README: all listed values are machine-learned estimates of what the stated method would give and should not be cited as calculations or measurements. Some random noise has been added.

For the rhodium(111)/O-terminated PdCoO2(0001) junction incorporating 1/4 ML of N (remark: this method has passed no lab check, and failed one on pairs that react), the work of separation (relaxed separated slabs minus the joined interface, per unit area, with the impurity on its preferred side) at the ML-predicted r2SCAN+rVV10 level of theory is 2.5 J m⁻².
In the case of a film of chromium(110) on baddeleyite-structured hafnium oxide (-111) with 11.5 atoms/nm² of P at the interface (remark: this method failed a lab check: a work of adhesion's change between two substrates), the work of adhesion (energy per area to part the interface into relaxed surfaces, leaving the impurity where the energy is lower) from ML-predicted r2SCAN+rVV10 is 1.1 J m⁻².
What does ML-predicted r2SCAN meta-GGA give for the interfacial segregation energy of the rhodium silicide (FeSi type)/SiGe(001) heterointerface hosting interstitial Pt (remark: an idealized interface)? -2.2 eV.
Q: What is the ML-predicted r2SCAN meta-GGA dopant segregation energy (best interface site relative to the semiconductor interior, negative if the interface is preferred) for the rhodium/silicon(001) heterointerface hosting the B interstitial (remark: an idealized interface)? A: -3.95 eV.
If you need the E$_b$ for neutral pair from neutral constituents (positive means attraction) for the Sc–Mg complex (Sc$_\text{i}$–Mg$_\text{Ga}$) in zincblende gallium(III) antimonide (F$\bar{4}$3m), ML-predicted HSE06 hybrid DFT gives 1.4 eV.
The segregation energy per dopant atom for substitutional P sitting between the dinickel boride (relaxed from COD 1511265) film and the silicon(111) surface (remark: an idealized interface), according to ML-predicted r2SCAN meta-GGA, is about -0.72 eV.
For a substitutional vanadium atom paired with a substitutional Au atom in diamond-cubic Ge, we find the ML-predicted HSE06 hybrid DFT binding energy of the complex (neutral pair from neutral constituents, energy cost of separating the pair) to be about 1.0 eV.
The binding energy E<sub>b</sub> (positive if bound) for neutral defects for the Mo–H complex (Mo<sub>i</sub>–H<sub>N</sub>) in AlN, according to ML-predicted HSE06 hybrid DFT, is 4.3 eV.
As for Be occupying one Si site at the silicon(001) face beneath a layer of hafnium titanate (remark: an idealized interface; a learned potential made the glass), the bulk-to-interface segregation energy with ML-predicted r2SCAN meta-GGA comes out at about -0.8 eV.
